# Approximate values from a learned model

Ba5Nb4O15(0001) (P-3m1) on a BaO2(001) (I4/mmm) substrate by ML-r2SCAN+rVV10 (remark: this method failed a lab check) -> separation work 0.60 J/m2
monoclinic BaCa3Mg4O24Si8 [P2, #3] by ML-DFT-r2SCAN -> estimated band gap Eg 5.77 eV
a-Ag32Si9Te59 by ML-r2SCAN+rVV10 (remark: a learned potential made the glass) -> dens. 6.54 g cm⁻³
monoclinic Ga2S9Y4 [P21/c, #14] by ML-PBE0 -> formation energy from the elements -1.81 eV per atom
HfCoGe [P63mc], (21-30) surface by ML-DFT-r2SCAN -> work function 4.04 eV
monoclinic PrS6Tm3 [P21/m, #11], Tm/Pr site exchange, charge: 0 by ML-r2SCAN+rVV10 -> formation energy of a close antisite pair 0.50 eV
orthorhombic Br5CaCsK2 [Immm, #71] by ML-r2SCAN+rVV10 -> mh* 2.72 m0
monoclinic BiSSe4 [P2/m, #10] by ML-DFT-r2SCAN -> estimated band gap Eg 0.00 eV